These calculated values have been blurred a little, so none is exact.

Note that the approximate HSE06 + spin-orbit coupling CBM of Al0.6875Ga0.3125P relative to AlP for AlP/Al0.6875Ga0.3125P on GaP(001) is 0.10 eV.
According to approximate HSE06 + spin-orbit coupling, the CBM of Zn0.375Cd0.0625Mg0.5625S0.75Se0.125Te0.125 relative to In0.0625Al0.875Ga0.0625As for In0.0625Al0.875Ga0.0625As/Zn0.375Cd0.0625Mg0.5625S0.75Se0.125Te0.125 grown on Ge(110) (remark: this method failed a lab check: barrier for electrons) equals 0.2 eV.
The predicted CBM of Si0.125Ge0.875 relative to Ge for Ge/SiGe (Ge content 87.5%) grown on Ge(001), using approximate HSE06 + spin-orbit coupling, is about 0.2 eV.
Note on CaZrO3/Ba0.5Sr0.5Sn0.75Ge0.25O3 grown on CaZrO3(001) (remark: this method failed a lab check: barrier for electrons): CBM of Ba0.5Sr0.5Sn0.75Ge0.25O3 relative to CaZrO3 with approximate dielectric-dependent hybrid + spin-orbit coupling is about -2.67 eV.
The CBM of In0.25Al0.75As0.6875P0.3125 relative to Al0.3125Ga0.6875As that approximate HSE06 + spin-orbit coupling assigns to AlGaAs (Al content 31.25%)/In0.25Al0.75As0.6875P0.3125 grown on Al0.3125Ga0.6875As(001) is -0.2 eV.
Based on approximate dielectric-dependent hybrid + spin-orbit coupling, the CBM of PbZr0.75Sn0.25O3 relative to YLuO3 for YLuO3/PbZr0.75Sn0.25O3 on YLuO3(001) (remark: this method failed a lab check: barrier for electrons) is estimated at -2.67 eV.
Approximate HSE06 + spin-orbit coupling puts the CBM of Hg0.0625Mg0.9375S relative to Hg0.0625Zn0.9375Se0.75Te0.25 for Hg0.0625Zn0.9375Se0.75Te0.25/HgMgS (Hg content 6.25%) grown on GaAs(001) at 0.20 eV.
For the CBM of AlAs0.375P0.625 relative to AlP of AlP/AlAsP (P content 62.5%) grown on AlP(001), approximate HSE06 + spin-orbit coupling yields -0.26 eV.
Estimated CBM of Mg0.25Zn0.75O relative to Mg0.0625Zn0.9375O for MgZnO (Mg content 6.25%)/MgZnO (Mg content 25%) grown on Mg0.0625Zn0.9375O(0001) (approximate HSE06 + spin-orbit coupling): about 0.11 eV.
